β-Al1.25In0.5Ga0.25O3/β-Al0.5In0.25Ga1.25O3 on β-Ga2O3(001) by an ML model of a dielectric-dependent hybrid+SOC (remark: this method failed a lab check) -> valence band discontinuity ΔEv (positive if higher in the first layer) -0.18 eV
C14H17NO3S (P2_1) by ML-r2SCAN+rVV10 -> me* 6.7 mₑ
Ni8CoMn (I4/m) by ML-r2SCAN -> bulk modulus B0 204 GPa
ErTa4Se8 (P63/mmc) by ML-r2SCAN+rVV10 -> bulk modulus B0 75 GPa